Compound & Symmetry & Method & Compression modulus [GPa] \\
\hline
hexagonal DyMgZn & P-62m, no. 189 & ML-DFT-r2SCAN & 59 \\
cubic Cu4Pb3 & I-43d, no. 220 & ML-DFT-r2SCAN & 76 \\